Surrogate-model predictions

Within surrogate r2SCAN+rVV10, hexagonal ZrNi3(0001) on a trigonal V6C5(0001) substrate is found to have an interfacial work of separation of 4.8 J m-2.

orthorhombic V3B4(110) on an orthorhombic Pb2OClF(111) substrate was studied in surrogate r2SCAN+rVV10 (remark: this method failed a lab check: work of separation), where its interfacial work of separation equals 1.7 J m-2.

Within surrogate r2SCAN+rVV10, Fd-3m YNi2(110) on Ama2 Sr2SnS4(100) (remark: this method failed a lab check: work of separation) is found to have an interfacial work of separation of 2.2 J m-2.

Within surrogate r2SCAN+rVV10, tetragonal zinc thiogallate (100) on a trigonal calcium metaantimonate (10-12) substrate is found to have an interfacial work of separation of 1 J m-2.

Within surrogate r2SCAN+rVV10, tetragonal SrGa4(112) on an orthorhombic TcP3(100) substrate (remark: this method failed a lab check: work of separation) is found to have an interfacial work of separation of 1.5 J m-2.

Within surrogate r2SCAN+rVV10, α-Ti3AlC2(0001) on an anti-ThCr2Si2-type Gd2BiO2(001) substrate is found to have an interfacial work of separation of 3.5 J m-2.

Within surrogate r2SCAN+rVV10, Cmcm Pd3S(111) on Pm-3m TbHg(110) is found to have an interfacial work of separation of 3.1 J m-2.

orthorhombic titanium monosilicide (001) on a monoclinic scandium niobate (11-1) substrate was studied in surrogate r2SCAN+rVV10 (remark: this method failed a lab check: work of separation), where its interfacial work of separation equals 1.7 J m-2.

Within surrogate r2SCAN+rVV10, CuAu(101) bonded to vanadium carbide (110) (remark: this method has passed no lab check, and failed one on pairs that react) is found to have an interfacial work of separation of 3.1 J m-2.

I4/mcm Fe2B(001) on Cmcm CsCuO(100) was studied in surrogate r2SCAN+rVV10 (remark: this method failed a lab check: work of separation), where its interfacial work of separation equals 1 J m-2.

tetragonal iron palladium (001) on an orthorhombic BaPdS2(010) substrate was studied in surrogate r2SCAN+rVV10 (remark: this method failed a lab check: work of separation), where its interfacial work of separation equals 1.7 J m-2.

hexagonal magnesium telluride (11-20) on a cubic gallium phosphide (110) substrate was studied in surrogate r2SCAN+rVV10, where its interfacial work of separation equals 0.4 J m-2.

FeB-type titanium monoboride (101) on a cubic lead sulfide (100) substrate was studied in surrogate r2SCAN+rVV10 (remark: this method failed a lab check: work of separation), where its interfacial work of separation equals 3.2 J m-2.

Within surrogate r2SCAN+rVV10, CsCl-type PrMg(100) on a B1 magnesium oxide (100) substrate (remark: this method failed a lab check: work of separation) is found to have an interfacial work of separation of 0.6 J m-2.

ζ-Fe2N-type ditungsten carbide (101) on a rhombohedral PtTe(0001) substrate was studied in surrogate r2SCAN+rVV10, where its interfacial work of separation equals 2.3 J m-2.

Within surrogate r2SCAN+rVV10, NaCl-type lithium iodide (111) on an ε-GaSe(0001) substrate is found to have an interfacial work of separation of 0.2 J m-2.